Rb2PaF6 [P42/mnm]; ML-HSE06 hybrid DFT; high-frequency dielectric constant: 1.98
LiZn3Si2Sb3As3 [P-1]; ML-r²SCAN+rVV10; estimated band-gap energy: 0.13 eV